Estimated by a model fitted to DFT

formula  theory  remark  work of separation [J m⁻²]
BaAgSb(10-10)/Sr2SnS4(010) interface  ML-predicted r2SCAN+rVV10  -  0.93
R-3m PtCoO2(0001) on Pnma IrSi(101)  ML-predicted r2SCAN+rVV10  -  5.42
Pd2Si(10-10)/ZnWO4(111) interface  ML-predicted r2SCAN+rVV10  this method failed a lab check: work of separation  1.21
fluorite-type PbF2(111)–La(111) interface  ML-predicted r2SCAN+rVV10  this method failed a lab check: a work of adhesion's change between two substrates  2.67
CoGa(110)/CoB(110) interface  ML-predicted r2SCAN+rVV10  -  3.92
Pnnm In4Se3(100) on R-3m NaLuS2(10-14)  ML-predicted r2SCAN+rVV10  -  0.72
Pnma TiB(001) on Fm-3m LaSe(100)  ML-predicted r2SCAN+rVV10  -  1.99
TiO(001)/TiAl(001) interface  ML-predicted r2SCAN+rVV10  -  2.97
Cr(100)/YGe3(001) interface  ML-predicted r2SCAN+rVV10  -  2.69
Nb2C(100)/AgCd2GaS4(100) interface  ML-predicted r2SCAN+rVV10  this method failed a lab check: work of separation  2.59
Fm-3m Al(111) on Fm-3m PaN(100)  ML-predicted r2SCAN+rVV10  -  1.97
CuAl2(110)/rhombohedral GeTe(11-20) interface  ML-predicted r2SCAN+rVV10  this method failed a lab check: work of separation  1.07
NiSi(001)/Ni3Ge(100) interface  ML-predicted r2SCAN+rVV10  -  4.75
Pt3Ge(101)/Mo3Si(110) interface  ML-predicted r2SCAN+rVV10  -  4.59
Fm-3m Al(110) on P63/mmc La(0001)  ML-predicted r2SCAN+rVV10  -  2.16
R-3m B13C2(01-12) on Pnma Ca2GeO4(010)  ML-predicted r2SCAN+rVV10  this method failed a lab check: work of separation  1.92